A fitted model's guesses for materials that may not exist.

When YbZnCu3Po5 [Cmcm] is calculated with ML-r2SCAN+rVV10, the formation energy is -0.3 eV per atom.

When LiLaPtAl [Pmn2$_1$, no. 31] is calculated with ML-DFT-r2SCAN, the formation energy is -0.8 eV per atom.